Predictions of a model fitted to DFT for real and hypothetical materials:

amorphous Ti19.7Ge10.2Ta3O67.2
functional: ML-r2SCAN+rVV10
remark: a learned potential made the glass
mass density ρm: 4.35 g cm⁻³